MnSb on 6H-SiC(0001) by ML-r2SCAN meta-GGA => interface energy 2.61 J/m²
(10$\bar{1}$2)-oriented Ca$_{3}$In$_{3}$SbGe$_{2}$O$_{14}$ surface [P321], from the bulk band edges by ML-r2SCAN meta-GGA => ionization energy 7.42 eV
(010)-oriented Na$_{2}$BeB$_{2}$O$_{5}$ surface [C2/c], from the bulk band edges by ML-HSE06 hybrid DFT => ionization energy 6.76 eV
CaHgSe$_{2}$ [R$\bar{3}$m] by ML-r²SCAN+rVV10 => estimated band gap 1.93 eV
CaLa$_{2}$Al$_{2}$ [Cmmm] by ML-r2SCAN meta-GGA => plasma frequency 2.71 eV
(121)-oriented Ca$_{3}$PdZn$_{2}$ surface [Pnma] by an ML model of the study of adsorption in HSE06+D4 (starting from r²SCAN's structures) => adsorption energy of O by HSE06+D4 -2.32 eV
LaInGa4 [P6/mmm] by ML-r2SCAN meta-GGA => plasma frequency 5.58 eV
KDyMgTe3 [Cmcm], (010) surface by ML-r²SCAN+rVV10 (remark: 4f levels left out) => ionization energy 3.72 eV
MgGeO3 [Cmcm], V on Mg's site by ML-DD-RSH-CAM (remark: further charges may be stable) => transition level above valence band (+1/0) 4.26 eV
Cu$_{4}$MgRu$_{3}$ [P4/mmm] by ML-r2SCAN meta-GGA => plasma frequency 4.56 eV
BaCa$_{2}$O$_{3}$ [P$\bar{3}$m1], $\mathrm{Li_{Ba}}$ by ML-DD-RSH-CAM (remark: further charges may be stable) => transition level above valence band (0/-1) 1.63 eV
Bi$_{3}$S$_{4}$I [R3m] by ML-r2SCAN meta-GGA (remark: without LO-TO splitting) => highest zone-center phonon 280 cm⁻¹